# Predictions of a model fitted to DFT for possibly hypothetical materials (not simulated directly)

Task: estimate the ML-HSE result for Ag3La(CO3)3 [P-1].
Answer: refractive index n 1.78

Task: estimate the ML-r2SCAN+rVV10 result for Ba2AuF3 [P21/m].
Answer: elastic modulus 42.8 GPa